Estimates, from a fitted model

Columns: ML-estimated lattice constant c [Å]; ML-estimated compression modulus [gigapascals]; ML-estimated coefficient of thermal conductivity [W/(m K)]; ML-estimated Debye temperature [kelvin]
rhombohedral Na4CdSb2 (R-3m) = 27.7 20.2 1.40 190
hexagonal Fe3TaH7 (P6_3/mmc) = 5.9 136 12.5 500
tetragonal BaEu2Si2O7 (P-42_1m) = 7.6 87 2.58 380
Cs3Gd2Br9 (R-3c) = 14.3 15.0 0.55 130
hexagonal Na5EuGaAs4 (P6_3mc) = 8.2 31.1 1.21 240
Zr5Al2.49Si0.51 (P63/mcm) = 5.6 109 6.5 360
tetragonal Fe0.8Mn0.2F2 (P4_2/mnm) = 4.75 96 3.08 420
GdGa2Pd5 (I4/mmm) = 13.8 137 21.3 270
rhombohedral ZrClS0.344O0.086 (R-3m) = 26.7 56 2.01 280
rhombohedral Cd41Ni8 (R-3) = 6.4 74 49.5 210
trigonal Nb2Zn2Fe2O9 (P3c1) = 11.9 155 2.24 450
Te14C (R-3m) = 10.6 24.2 0.91 140
PbSn0.62Ti0.38O3 (P4mm) = 5.4 106 2.37 310
PrGa8P0.34La4.66 (P4/mmm) = 8.6 69 4.05 270
hexagonal LiYPb (P-6m2) = 5.3 53 2.67 260
tetragonal Rb3GeF7 (P4/mbm) = 5.8 29.7 0.91 240